ML-r²SCAN+rVV10 predicts that Pa-3 RuTe2(110) on Cc Ga2Se3(010) has a dipole potential step across the interface of -0.3 eV.
ML-r²SCAN+rVV10 gives rhombohedral Sb₂Te₂Se(0001)/cubic CrN(100) a dipole potential step across the interface of 0.3 eV.
ML-r²SCAN+rVV10 predicts that monoclinic NbAs₂(001)/rhombohedral Ba₃V₂O₈(0001) has a dipole potential step across the interface of 3.4 eV.
ML-r²SCAN+rVV10 predicts that cubic KF(100)/cubic Ar(100) has a dipole potential step across the interface of 0.1 eV.
ML-r²SCAN+rVV10 gives hexagonal Ru₂B₃(101̄0)/tetragonal HfSiO₄(100) a dipole potential step across the interface of 0.7 eV.
ML-r²SCAN+rVV10 predicts that hexagonal Ru(101̄0)/cubic GaAs(100), lattice match 2 has a dipole potential step across the interface of -0.6 eV.
ML-r²SCAN+rVV10 gives rhombohedral ZnPtF₆(011̄2)/trigonal SrMg₂As₂(101̄1) a dipole potential step across the interface of 2.9 eV.
ML-r²SCAN+rVV10 predicts that tetragonal ZnIn₂Se₄(100)/tetragonal Ba₂OTe(001) has a dipole potential step across the interface of 0.9 eV.
ML-r²SCAN+rVV10 gives Pnma IrSi(101) on Pm-3m Mg3NF3(100) a dipole potential step across the interface of 2.1 eV.
ML-r²SCAN+rVV10 gives orthorhombic W₂C(101)/cubic Rb₂Se(110) a dipole potential step across the interface of 2.7 eV.
ML-r²SCAN+rVV10 predicts that cubic TiRu(100)/tetragonal AgAlS₂(101) has a dipole potential step across the interface of -0.8 eV.
ML-r²SCAN+rVV10 predicts that cubic InP(100)/Ca₂TiO₄(001) [I4/mmm] has a dipole potential step across the interface of 2.3 eV.